{"formula": "La3Hg", "sg": "Pm-3m, cubic", "xc": "ML-r²SCAN", "bulk modulus [GPa]": 36.3}
{"formula": "P-3m1 SnS2(0001) on C2/c NdNbO4(010)", "xc": "ML-r2SCAN+rVV10 with HSE06 band edges", "remark": "4f levels left out", "valence offset (film less substrate) [eV]": 0.69}